Neural-network predictions (not calculations).

When the (1 0 0) Ta10MnV2Si12 surface [No. 227] is calculated with ML-DFT-r2SCAN, the surface energy per unit area is 2.34 J m-2.

We ran ML-r2SCAN+rVV10 on amorphous Al0.63Zr0.26Ge0.11O1.685 (remark: a learned potential made the glass) and found that its formation energy per atom (E_form) is -3.16 eV atom⁻¹.